Q: What does ML-DD-RSH-CAM give for a Li-on-Ca substitution in rhombohedral calcium uranate (remark: further charges may be stable)?
A: The transition level above valence band (0/-1) is 1.37 eV.

Task: estimate the ML-r2SCAN+rVV10 with HSE06 band edges result for Ag vacancy in YAgSe2 (P3m1) (remark: further charges may be stable).
Answer: transition level above valence band (0/-1) 0.05 eV